At the ML-r2SCAN+rVV10 with HSE06 band edges level, NiSb2 (101) deposited on Li3Sb (110), fit 2 (remark: this method failed a lab check) shows an electron barrier of 0.70 eV.
According to ML-r2SCAN+rVV10, a (001)-oriented tetragonal Mg2SSe surface [I-42d] (from the bulk band edges) has an ionization potential of 6.70 eV.